Estimated by a model fitted to DFT

Calculations on W (110) (Im-3m)/PtSi (101) (Pnma) with ML-predicted r²SCAN+rVV10 yield a work of interfacial separation of 4.13 J m⁻². With ML-predicted r²SCAN+rVV10, we obtain for Cu (100) (Fm-3m)/ScSi (001) (Cmcm) a work of interfacial separation of 2.74 J m⁻².